- CuZn(110) on SrO(110) (rock salt structure): ML-r²SCAN+rVV10 with HSE06 band edges electron barrier 1.7 eV
- InGaSeS in P3m1: ML-r²SCAN hole mass 0.4 m_e